Estimates for ideal, clean interfaces

a cubic Laves phase LuIr2(111)/cubic La(111) junction was studied in surrogate r2SCAN+rVV10, where its work of separation equals 3.8 J/m².

a hexagonal AuSn(10-11)/hexagonal TiSe(10-10) junction was studied in surrogate r2SCAN+rVV10, where its work of separation equals 0.9 J/m².

Within surrogate r2SCAN+rVV10, a cubic HfN(100)/rhombohedral PdCoO2(01-15) junction is found to have a work of separation of 3.2 J/m².

Within surrogate r2SCAN+rVV10, a tetragonal TaAs(103)/tetragonal BaO2(110) junction (remark: this method failed a lab check: work of separation) is found to have a work of separation of 0.5 J/m².

Within surrogate r2SCAN+rVV10, an orthorhombic YGe(001)/hexagonal Ti2GaC(0001) junction is found to have a work of separation of 2.9 J/m².

Within surrogate r2SCAN+rVV10, Cu(001) on LaB6(111) (calcium hexaboride structure) (remark: this method has passed no lab check, and failed one on pairs that react) is found to have a work of separation of 2.1 J/m².

Within surrogate r2SCAN+rVV10, an A15 Cr3Si(110)/orthorhombic HfSi(110) junction is found to have a work of separation of 4.2 J/m².

a tetragonal ZrH2(112)/trigonal Ti2O(01-11) junction was studied in surrogate r2SCAN+rVV10, where its work of separation equals 2.2 J/m².

Imma Zn2SnO4(100) [spinel (110)] on F-43m ScNiSb(110) was studied in surrogate r2SCAN+rVV10, where its work of separation equals 2.4 J/m².

P-4m2 AlInP2(100) [zincblende (110)] on F-43m BP(110) was studied in surrogate r2SCAN+rVV10, where its work of separation equals 1.9 J/m².

Within surrogate r2SCAN+rVV10, Pt(001) on YF3(010) (β-YF3 structure) (remark: this method failed a lab check: a work of adhesion's change between two substrates) is found to have a work of separation of 0.5 J/m².

a tetragonal WB(001)/hexagonal ZrB2(10-11) junction was studied in surrogate r2SCAN+rVV10, where its work of separation equals 4.2 J/m².

Fm-3m Pb(100) on P4/nmm LiOH(001) was studied in surrogate r2SCAN+rVV10 (remark: this method failed a lab check: work of separation), where its work of separation equals 0.3 J/m².

Within surrogate r2SCAN+rVV10, Fm-3m Li3Sb(110) on P63/mmc BaNiO3(11-20) is found to have a work of separation of 1.6 J/m².

an antiperovskite Ti3AlC(100)/monoclinic As2Se3(010) junction was studied in surrogate r2SCAN+rVV10 (remark: this method failed a lab check: work of separation), where its work of separation equals 2.5 J/m².

Pm-3m SmRh(100) on Fm-3m Ir2P(111) was studied in surrogate r2SCAN+rVV10, where its work of separation equals 4.2 J/m².

Fm-3m TiN(100) on I4/mmm In(001) was studied in surrogate r2SCAN+rVV10, where its work of separation equals 0.9 J/m².

Pm-3m Pd3Sn(111) on Pnnm Pd2B(101) was studied in surrogate r2SCAN+rVV10, where its work of separation equals 3.1 J/m².

Within surrogate r2SCAN+rVV10, a cubic Nb3Sn(110)/cubic SiGe(110) junction (remark: this method failed a lab check: work of separation) is found to have a work of separation of 4.3 J/m².

Within surrogate r2SCAN+rVV10, a tetragonal MnAl(001)/tetragonal TiAlN2(110) [rock salt (100)] junction is found to have a work of separation of 2.3 J/m².

a cubic LaMg(100)/tetragonal Cu2WS4(001) junction was studied in surrogate r2SCAN+rVV10 (remark: this method failed a lab check: work of separation), where its work of separation equals 2 J/m².

Within surrogate r2SCAN+rVV10, Pm-3m HoTl(110) on Fm-3m MgO(100) (remark: this method failed a lab check: work of separation) is found to have a work of separation of 0.8 J/m².

Within surrogate r2SCAN+rVV10, a cubic LaPb3(111)/cubic YZn(100) junction is found to have a work of separation of 2 J/m².

Within surrogate r2SCAN+rVV10, a monoclinic TaSe3(001)/face-centered cubic Ag(111) junction is found to have a work of separation of 1 J/m².

Ni(111)/O-terminated delafossite-structured PdCoO2(0001) was studied in surrogate r2SCAN+rVV10 (remark: this method has passed no lab check, and failed one on pairs that react), where its work of separation equals 3.7 J/m².

an orthorhombic Ni2Si(100)/tetragonal Zr3GeO8(001) junction was studied in surrogate r2SCAN+rVV10 (remark: this method failed a lab check: work of separation), where its work of separation equals 1.7 J/m².

Within surrogate r2SCAN+rVV10, an orthorhombic LaRh(010)/orthorhombic BiInO3(010) junction (remark: this method failed a lab check: work of separation) is found to have a work of separation of 1.7 J/m².

Within surrogate r2SCAN+rVV10, an orthorhombic CuTe(001)/rhombohedral RbSmS2(10-14) junction (remark: this method failed a lab check: work of separation) is found to have a work of separation of 0.3 J/m².

a rhombohedral PdCoO2(01-12)/tetragonal Mo2B(101) junction was studied in surrogate r2SCAN+rVV10, where its work of separation equals 3.2 J/m².

Pm-3m TiIr3(111) on P63/mmc Re(0001) was studied in surrogate r2SCAN+rVV10, where its work of separation equals 6.4 J/m².

a cubic K2SnCl6(110)/cubic Rb2TeCl6(110) junction was studied in surrogate r2SCAN+rVV10, where its work of separation equals 0.3 J/m².

Within surrogate r2SCAN+rVV10, a B1 KF(100)/cubic FeS2(100) junction is found to have a work of separation of 0.3 J/m².